Machine-learning estimates, not calculations

estimated hybrid DFT (HSE06) gives a pair made of a Nb-on-Zr substitution and an interstitial N atom in monoclinic ZrO2 in P21/c a pair binding energy ((Nb_Zr-N_i)²⁻ from Nb_Zr⁰ + N_i²⁻, energy cost of separating the pair) of 0.35 eV.
ML-predicted hybrid DFT (HSE06) predicts that a pair made of a Mg-on-Zn substitution and an interstitial Ni atom in ZnTe has a pair binding energy ((Mg_Zn-Ni_i)²⁺ from Mg_Zn⁰ + Ni_i²⁺, energy cost of separating the pair) of 0.09 eV.
ML-hybrid DFT (HSE06) predicts that In on Al's site next to interstitial H in α-Al2O3 in R-3c has a pair binding energy (Fermi energy at the conduction band edge, energy cost of separating the pair) of -0.14 eV.
ML-estimated hybrid DFT (HSE06) gives a pair made of an Y-on-Hf substitution and an interstitial Na atom in ferroelectric orthorhombic HfO2 a pair binding energy (neutral pair from neutral constituents, energy cost of separating the pair) of 5.37 eV.
surrogate hybrid DFT (HSE06) gives a pair made of a Zn substitutional and an interstitial H atom in Ge a pair binding energy ((Zn_Ge-H_i)¹⁻ from Zn_Ge²⁻ + H_i¹⁺, energy cost of separating the pair) of 1.1 eV.
ML-estimated hybrid DFT (HSE06) gives a pair made of a Be-on-Si substitution and an interstitial C atom in beta-Si3N4 in P63/m a pair binding energy ((Be_Si-C_i)²⁺ from Be_Si⁰ + C_i²⁺, energy cost of separating the pair) of 3.55 eV.
surrogate hybrid DFT (HSE06) predicts that a pair made of a C-on-O substitution and an interstitial Ni atom in β-Ga2O3 in C2/m has a pair binding energy ((C_O-Ni_i)¹⁻ from C_O¹⁻ + Ni_i⁰, energy cost of separating the pair) of 1.14 eV.
ML-estimated hybrid DFT (HSE06) gives a pair made of a Cd-on-Si substitution and an interstitial Li atom in low quartz (SiO2) a pair binding energy (neutral pair from neutral constituents, energy cost of separating the pair) of 7.42 eV.
estimated hybrid DFT (HSE06) gives a pair made of an Al-on-Si substitution and a Li-on-C substitution in 4H-SiC in P63mc a pair binding energy ((Al_Si-Li_C)¹⁻ from Al_Si¹⁻ + Li_C⁰, energy cost of separating the pair) of 0.56 eV.
ML-estimated hybrid DFT (HSE06) predicts that a pair made of an As-on-In substitution and a C-on-P substitution in InP has a pair binding energy (Fermi energy at the valence band edge, energy cost of separating the pair) of 0.93 eV.
ML-hybrid DFT (HSE06) predicts that a pair made of a Lu-on-Zn substitution and a Re-on-Zn substitution in ZnSe has a pair binding energy ((Lu_Zn-Re_Zn)³⁺ from Lu_Zn¹⁺ + Re_Zn²⁺, energy cost of separating the pair) of -0.56 eV.
estimated hybrid DFT (HSE06) predicts that a pair made of an Ag-on-W substitution and an O-on-S substitution in 2H-WS2 in P63/mmc has a pair binding energy ((Ag_W-O_S)³⁻ from Ag_W³⁻ + O_S⁰, energy cost of separating the pair) of 0.42 eV.
estimated hybrid DFT (HSE06) gives a pair made of an As substitutional and an interstitial Li atom in diamond (C) a pair binding energy (Fermi energy at the valence band edge, energy cost of separating the pair) of -1 eV.
ML-predicted hybrid DFT (HSE06) predicts that Na on Sc's site next to interstitial Sc in cubic Sc2O3 in Ia-3 has a pair binding energy ((Na_Sc-Sc_i)¹⁻ from Na_Sc²⁻ + Sc_i¹⁺, energy cost of separating the pair) of 1.02 eV.
ML-estimated hybrid DFT (HSE06) gives a pair made of an interstitial Cr atom and a N self-interstitial in AlN a pair binding energy ((Cr_i-N_i)⁰ from Cr_i¹⁺ + N_i¹⁻, energy cost of separating the pair) of 1.98 eV.
ML-predicted hybrid DFT (HSE06) predicts that Cu on Ga's site next to Y on Ga's site in wurtzite GaN in P63mc has a pair binding energy ((Cu_Ga-Y_Ga)¹⁻ from Cu_Ga¹⁻ + Y_Ga⁰, energy cost of separating the pair) of 0.16 eV.